Estimates for ideal, clean interfaces

Compound	Functional	Remark	Result
orthorhombic Pt$_2$Ge$_3$(201) on top of C11b TaNi$_2$(001)	ML-estimated r2SCAN+rVV10	-	ideal work of separation (W$_{sep}$) 3.48 J/m²
hexagonal Nb$_3$S$_4$(10-10) on top of cubic TaN(100)	ML-estimated r2SCAN+rVV10	-	ideal work of separation (W$_{sep}$) 1.88 J/m²
face-centered cubic Au(111) on top of t-HfO$_2$(100)	ML-estimated r2SCAN+rVV10	this method failed a lab check: work of separation	ideal work of separation (W$_{sep}$) 0.95 J/m²
hexagonal Ta$_5$N$_6$(10-10) on top of cubic RuAl(100)	ML-estimated r2SCAN+rVV10	-	ideal work of separation (W$_{sep}$) 4.73 J/m²
cubic CoAl(100) on top of tetragonal WB(112)	ML-estimated r2SCAN+rVV10	-	ideal work of separation (W$_{sep}$) 5.62 J/m²
Fm-3m YH2(111) on Pnnm NiSb2(010)	ML-estimated r2SCAN+rVV10	-	ideal work of separation (W$_{sep}$) 1.36 J/m²
orthorhombic Y$_3$Ge$_5$(010) on top of hexagonal Cr$_2$AlC(0001)	ML-estimated r2SCAN+rVV10	-	ideal work of separation (W$_{sep}$) 3.33 J/m²
SiO$_2$(001) (I-42d) on top of tetragonal SmSF(001)	ML-estimated r2SCAN+rVV10	-	ideal work of separation (W$_{sep}$) 1.28 J/m²
cubic YSe(100) on top of cubic GaAs(100)	ML-estimated r2SCAN+rVV10	this method failed a lab check: work of separation	ideal work of separation (W$_{sep}$) 1.12 J/m²
rutile-type CoF$_2$(110) on top of cubic TlBr(110)	ML-estimated r2SCAN+rVV10	-	ideal work of separation (W$_{sep}$) 0.42 J/m²
B-ended ScB$_2$(0001) (aluminium diboride structure) covered by Hf(0001)	ML-estimated r2SCAN+rVV10	this method has passed no lab check, and failed one on pairs that react	separation work 7.79 J/m²
CsCl-type TiTc(110) on top of tetragonal Sn(100)	ML-estimated r2SCAN+rVV10	-	ideal work of separation (W$_{sep}$) 3.29 J/m²
NaCl-type ThP(100) on top of monoclinic MoO$_2$(010)	ML-estimated r2SCAN+rVV10	-	ideal work of separation (W$_{sep}$) 1.8 J/m²
Pm-3m Cu3Au(110) on P21/m ZrSe3(001)	ML-estimated r2SCAN+rVV10	this method failed a lab check: work of separation	ideal work of separation (W$_{sep}$) 1.43 J/m²
cubic Sc$_3$InN(110) on top of β-DyH$_2$(111)	ML-estimated r2SCAN+rVV10	-	ideal work of separation (W$_{sep}$) 1.43 J/m²
WC-type ZrTe(11-20) on top of orthorhombic WP$_2$(021)	ML-estimated r2SCAN+rVV10	-	ideal work of separation (W$_{sep}$) 1.99 J/m²
tetragonal Ta$_4$N$_5$(001) on top of cubic TiN(100)	ML-estimated r2SCAN+rVV10	-	ideal work of separation (W$_{sep}$) 2.12 J/m²
P63/mmc NbSe2(0001) on Pm-3n Nb3Au(111)	ML-estimated r2SCAN+rVV10	-	ideal work of separation (W$_{sep}$) 2.24 J/m²
YAlO$_3$(010) (orthorhombic perovskite structure) covered by NiAl(110)	ML-estimated r2SCAN+rVV10	this method failed a lab check: a work of adhesion's change between two substrates	separation work 2.04 J/m²
cubic Pd$_3$Sn(111) on top of trigonal SiTe$_2$(0001)	ML-estimated r2SCAN+rVV10	-	ideal work of separation (W$_{sep}$) 1.31 J/m²
hcp Er(0001) on top of bcc Cs(110)	ML-estimated r2SCAN+rVV10	-	ideal work of separation (W$_{sep}$) 0.64 J/m²
B1 NdTe(100) on top of cubic BaO(100)	ML-estimated r2SCAN+rVV10	this method failed a lab check: work of separation	ideal work of separation (W$_{sep}$) 0.5 J/m²
FeB-type ZrGe(010) on top of tetragonal FeNi(101)	ML-estimated r2SCAN+rVV10	-	ideal work of separation (W$_{sep}$) 3.26 J/m²
Ir(111) on Li2O(111) (antifluorite structure)	ML-estimated r2SCAN+rVV10	this method failed a lab check: a work of adhesion's change between two substrates	separation work 0.83 J/m²